# Approximate values from a learned model for real and hypothetical materials (not calculations)

* Ho3Co2Zn4 in C2/m, no. 12: ML-r²SCAN formation enthalpy -0.27 eV per atom
* Na(110)/rock salt-structured ZrC(001) interface: ML-r²SCAN+rVV10 (remark: this method failed a lab check) separation work 0.87 J/m2
* Sr3AlF9·H2O in P-1: ML-HSE estimated band gap Eg 8.66 eV
* a-(Ta2O5)0.923(PbO)0.077: ML-r²SCAN with HSE06's shift (remark: a learned potential made the glass; this method failed a lab check) estimated optical band gap (Tauc) 4.60 eV
* CaLaZn4 (110) surface in F-43m, no. 216: ML-r²SCAN workfunction 3.40 eV
* ScNb3O6 in P21: ML-r²SCAN estimated band gap Eg 1.07 eV
* LaY2Ag in P4/mmm: ML-r²SCAN bulk modulus K 43.2 GPa
* SrAl2(CO3)2(OH)4·4H2O in P-1, no. 2: ML-r²SCAN+rVV10 me* 0.56 m0